Surrogate-model predictions

a trigonal SrMg2As2(0001)/orthorhombic La3TaO7(110) stack was studied in ML-r²SCAN+rVV10, where its work of separation (WoS) equals 0.92 J m⁻².

Within ML-r²SCAN+rVV10, an α-Ta(111)/hexagonal Ru(10-11) stack is found to have a work of separation (WoS) of 5.49 J m⁻².

a cubic LaCd(100)/hexagonal VB2(10-11) stack was studied in ML-r²SCAN+rVV10, where its work of separation (WoS) equals 2.87 J m⁻².

a delafossite PtCoO2(01-12)/α-Pt2Si(112) stack was studied in ML-r²SCAN+rVV10, where its work of separation (WoS) equals 2.03 J m⁻².

a trigonal Sb2Te(0001)/hexagonal Zr3Al3C5(0001) stack was studied in ML-r²SCAN+rVV10, where its work of separation (WoS) equals 1.33 J m⁻².

a fcc Au(111)/tetragonal ZrSiS(001) stack was studied in ML-r²SCAN+rVV10, where its work of separation (WoS) equals 0.86 J m⁻².

a marcasite-type NiSb2(010)/cubic GaSb(110) stack was studied in ML-r²SCAN+rVV10 (remark: this method failed a lab check: work of separation), where its work of separation (WoS) equals 0.76 J m⁻².

an orthorhombic Ta5B6(010)/B2 ErMg(110) stack was studied in ML-r²SCAN+rVV10, where its work of separation (WoS) equals 3.72 J m⁻².

Within ML-r²SCAN+rVV10, a trigonal SrZn2As2(0001)/hexagonal BaAgSb(0001) stack is found to have a work of separation (WoS) of 0.56 J m⁻².

a bcc V(100)/tetragonal NaMgAs(001) stack was studied in ML-r²SCAN+rVV10 (remark: this method failed a lab check: work of separation), where its work of separation (WoS) equals 0.79 J m⁻².

P63/mmc Zr2InN(0001) on Fm-3m PbS(110) was studied in ML-r²SCAN+rVV10 (remark: this method failed a lab check: work of separation), where its work of separation (WoS) equals 2.9 J m⁻².

a tetragonal W5Si3(100)/tetragonal SrO2(001) stack was studied in ML-r²SCAN+rVV10 (remark: this method failed a lab check: work of separation), where its work of separation (WoS) equals 2.89 J m⁻².

Within ML-r²SCAN+rVV10, the RuAl(110)/CaMoO4(001) interface (remark: this method failed a lab check: a work of adhesion's change between two substrates) is found to have an interfacial cleavage energy of 1.21 J m⁻².

Within ML-r²SCAN+rVV10, Pbcn W2C(101) on Fm-3m LaH2(111) is found to have a work of separation (WoS) of 2.76 J m⁻².

a delafossite PtCoO2(0001)/hexagonal NbN(10-11) stack was studied in ML-r²SCAN+rVV10, where its work of separation (WoS) equals 5.61 J m⁻².

Within ML-r²SCAN+rVV10, an orthorhombic Pt2Ge3(100)/rhombohedral Bi2Se3(0001) stack (remark: this method failed a lab check: work of separation) is found to have a work of separation (WoS) of 0.82 J m⁻².

Within ML-r²SCAN+rVV10, I4/mmm Pa(110) on Pnma PdSi(111) is found to have a work of separation (WoS) of 3.46 J m⁻².

a fcc Au(111)/rhombohedral Ti2O3(11-20) stack was studied in ML-r²SCAN+rVV10, where its work of separation (WoS) equals 1.33 J m⁻².

Within ML-r²SCAN+rVV10, a D88 Ti5Si3(10-11)/orthorhombic Ba2ZnBi2(110) stack (remark: this method failed a lab check: work of separation) is found to have a work of separation (WoS) of 1.63 J m⁻².

the Ru(0001)/VSi2(0001) interface was studied in ML-r²SCAN+rVV10 (remark: this method has passed no lab check, and failed one on pairs that react), where its interfacial cleavage energy equals 5.35 J m⁻².

Within ML-r²SCAN+rVV10, an orthorhombic Nb2C(100)/orthorhombic Hf3AlN(001) stack is found to have a work of separation (WoS) of 3.27 J m⁻².

Within ML-r²SCAN+rVV10, a cubic ScPt(110)/trigonal Ta2C(0001) stack is found to have a work of separation (WoS) of 3.8 J m⁻².

Within ML-r²SCAN+rVV10, the Ca(001)/Sr-terminated SrZrO3(101) interface (remark: this method failed a lab check: a work of adhesion's change between two substrates) is found to have an interfacial cleavage energy of 0.63 J m⁻².

Within ML-r²SCAN+rVV10, a D022 NbGa3(001)/tetragonal Si3Ge(110) [diamond structure (100)] stack (remark: this method failed a lab check: work of separation) is found to have a work of separation (WoS) of 2.99 J m⁻².

Within ML-r²SCAN+rVV10, an antiperovskite Ti3AlC(110)/trigonal GeO2(10-11) stack (remark: this method failed a lab check: work of separation) is found to have a work of separation (WoS) of 3.93 J m⁻².

Fd-3m YPt2(110) on Cmcm TlI(001) was studied in ML-r²SCAN+rVV10 (remark: this method failed a lab check: work of separation), where its work of separation (WoS) equals 1.02 J m⁻².

Within ML-r²SCAN+rVV10, a hexagonal NaO(10-10)/orthorhombic KAs(001) stack is found to have a work of separation (WoS) of 0.77 J m⁻².

Within ML-r²SCAN+rVV10, a hexagonal ScTe(10-10)/tetragonal FePt(101) stack is found to have a work of separation (WoS) of 1.47 J m⁻².

Pnnm Pd2B(101) on Pmmn Cu3Al(100) was studied in ML-r²SCAN+rVV10, where its work of separation (WoS) equals 2.87 J m⁻².

the Ni(111)/layered boron nitride-structured BN(0001) interface was studied in ML-r²SCAN+rVV10 (remark: this method failed its lab check), where its interfacial cleavage energy equals 0.39 J m⁻².

Within ML-r²SCAN+rVV10, a tetragonal ZrS(001)/cubic InP(100) stack (remark: this method failed a lab check: work of separation) is found to have a work of separation (WoS) of 0.85 J m⁻².

Within ML-r²SCAN+rVV10, a tetragonal Ta2Si(101)/L12 CuAu3(100) stack is found to have a work of separation (WoS) of 3.71 J m⁻².